Surrogate-model predictions

When a neutral O vacancy (V_O) in Se4O9 [R-3] (under oxygen-rich conditions) is calculated with ML-r2SCAN+rVV10, the formation energy is 1.07 eV.
When Ba2MgO3(123) surface [Immm] (from the bulk band edges) is calculated with ML-HSE06, the ionization energy is 4.08 eV.
When O on Sb's site in MgSnSb2 [I-42d] (in the growth that favours it most) is calculated with ML-r2SCAN+rVV10 with HSE06 band edges (remark: further charges may be stable), the formation energy with Fermi level in mid gap is 2.85 eV.
We ran ML-r2SCAN on Sr2MgAg16 [Fm-3] and found that its bulk modulus is 76 GPa.
We ran ML-r2SCAN on amorphous HfO2 with a Tl3W overlayer (remark: a learned potential made the glass; this method failed a lab check) and found that its effective work function is 3.87 eV.
When cesium tetraperoxotantalate [I-42m] is calculated with ML-HSE06, the electronic permittivity is 2.60.
When RaSrGaSbO6 [F-43m] is calculated with ML-r2SCAN, the hole mass is 2.05 m_e.
We ran ML-r2SCAN+rVV10 with HSE06 band edges on a BaF2(111)/SiC2N4(110) heterostructure and found that its valence offset (film less substrate) is -2.06 eV.
When Sr4PdIn3(201) surface [Pmm2] is calculated with ML-RPBE, the adsorption energy of H by RPBE is -0.39 eV.
We ran ML-PBEsol+U on Hf4VRh [Pmc21] (remark: without LO-TO splitting) and found that its highest zone-center phonon frequency is 229 cm-1.
When the ML BiOBr/TaS2 interface is calculated with ML-r2SCAN+rVV10 with HSE06 band edges (remark: this method failed a lab check), the electron barrier is 1.23 eV.
When Rb3Sr2PaGa3S13 [Cmce] (temperature: 300) is calculated with ML-r2SCAN+rVV10, the mean lattice thermal conductivity with one isotope of each element at 300 K by the Boltzmann equation in r2SCAN is 0.69 W/(m K).
When non-crystalline Hf0.5Sc0.5OxNy (N/(N+O) = 0.29) is calculated with ML-r2SCAN+rVV10 (remark: a learned potential made the glass), the Young's modulus is 152 GPa.
We ran ML-r2SCAN+rVV10 on CdSnHgS4 [P-1] and found that its mean electron effective mass is 0.203 m_e.
We ran an ML model of the study of a defect (r2SCAN+rVV10, against HSE06's band edges) on Fe replacing Ge (Fe_Ge) in PdGeS3 [C2/m] (remark: further charges may be stable) and found that its defect's formation energy in mid-gap, under the growth that favours it is 1.30 eV.
When non-crystalline As57Ga5S21Se17 is calculated with ML-r2SCAN+D3 (remark: a learned potential made the glass), the predicted gap without tail states is 1.52 eV.
We ran ML-r2SCAN on La5Y3Ni2N6(111) surface [Pmmm] and found that its surface energy is 0.95 J/m2.
We ran ML-r2SCAN with HSE06's shift on non-crystalline Si0.51B0.34Al0.15OxNy (N/(N+O) = 0.5) (remark: a learned potential made the glass; this method failed a lab check) and found that its predicted Tauc gap is 5.08 eV.
We ran ML-HSE06 with spin–orbit coupling on the AlSb/Al0.5625Ga0.4375Sb interface grown on In0.0625Al0.9375Sb(001) (remark: this method failed a lab check) and found that its electron barrier from the first layer into the second is -0.11 eV.
When Mn2Ni3In2 [R-3m] is calculated with ML-r2SCAN, the plasma frequency is 4.99 eV.
When YMn2NbO6 [R3] is calculated with ML-r2SCAN, the electronic permittivity is 4.93.
We ran ML-r2SCAN+rVV10 with HSE06 band edges on La replacing Hg (La_Hg) in HgAlSi5As3 [P1] (remark: further charges may be stable) and found that its transition level above valence band (+1/0) is 1.20 eV.
We ran ML-r2SCAN on CaNi5 [Imma] and found that its predicted band gap is 0.00 eV.
We ran ML-r2SCAN on MoNi4P [P21/m] and found that its formation energy is -0.27 eV/atom.
We ran ML-r2SCAN on Sr3Ag3Sn12Ru [R-3m] and found that its formation energy is -0.22 eV/atom.
When Mo4Sb6Te17 [P312] is calculated with ML-r2SCAN+rVV10, the formation energy is -0.17 eV/atom.
When CuAu3(111) grown on GeSe(100) is calculated with ML-r2SCAN+rVV10 (remark: this method failed a lab check), the work of separation is 0.88 J/m².
We ran ML-r2SCAN on Au2SnSeS2 [Imm2] (remark: without LO-TO splitting) and found that its highest zone-center phonon frequency is 353 cm-1.
We ran ML-r2SCAN on amorphous SiO2/HfO2 with an oxide layer of 50% Na and 50% Ta (remark: a learned potential made the glass; this method failed a lab check; the HfO2 is largely crystalline) and found that its threshold shift is -0.982 V.
When Ti2Pd deposited on α-Ga2O3(0001) is calculated with ML-r2SCAN, the interface energy is -3.56 J/m².
We ran ML-r2SCAN+U and HSE06 on MnCrFeAgGeF11 [P-1] and found that its static dielectric constant is 6.9.
We ran ML-r2SCAN+rVV10 on amorphous Sb50Zn40Hf10 oxide (remark: a learned potential made the glass) and found that its Young's modulus is 102 GPa.